These calculated values have been blurred a little, so none is exact.

Density functional theory with approximate HSE puts the complex binding energy for neutral defects (isolated defects minus complex) for Hf replacing Zr adjacent to Mg replacing Zr in monoclinic O2Zr (P21/c, No. 14) at about 0.39 eV.
If approximate HSE is used for N replacing P adjacent to a H interstitial in zinc-blende InP, the resulting complex binding energy for neutral defects (isolated defects minus complex) is about 1.05 eV.
The approximate HSE prediction for the complex binding energy for neutral defects (isolated defects minus complex) of Hf replacing In adjacent to Si replacing In in bixbyite In2O3 is -0.21 eV.
Applied to N replacing O adjacent to Ta replacing Zr in m-O2Zr, approximate HSE gives the complex binding energy for neutral defects (isolated defects minus complex) as about 3.8 eV.
